These calculated values have been blurred a little, so none is exact

formula, symmetry, case, functional, remark, result
m-HfO2, -, Ca on Hf's site next to interstitial Cu, approximate HSE06, -, defect-pair binding energy for Ca_Hf(-1) + Cu_i(+2) → Ca_Hf–Cu_i(+1) 1.37 eV
InGaZnO4, P2/m, "N_O-V_In pair, an ordered alloy", approximate HSE06, N_O–v_In(+2) may not be converged, binding energy with the Fermi level at mid-gap 4.49 eV
4H-SiC, -, As_Si substitutional defect with substitutional S on the C site as its nearest neighbour, approximate HSE06, -, binding energy for E_F pinned at the conduction band's bottom 0.56 eV
α-Al2O3, -, C on O's site next to Ge on Al's site, approximate HSE06, -, binding energy of the neutral pair 4.43 eV